Neural-network predictions for real and hypothetical materials (not first-principles results).

When orthorhombic La3AlO6 (Cmc2_1) is calculated with ML-DFT-r2SCAN, the formation energy from the elements is -3.6 eV/atom.